Approximate values from a learned model for materials that may not exist (not calculations):

Co4 Sn5 (#44) by ML-DFT (r2SCAN) => bare plasma frequency ωpl 2.6 eV
Y6InSnPdRh9 (R3m) by ML-DFT (r2SCAN) => bare plasma frequency ωpl 3.0 eV
Y3 Zn5 (#194) by ML-DFT (r2SCAN) => bare plasma frequency ωpl 3.0 eV
Ca1 Pt4 Y1 (#216) by ML-DFT (r2SCAN) => bare plasma frequency ωpl 4.6 eV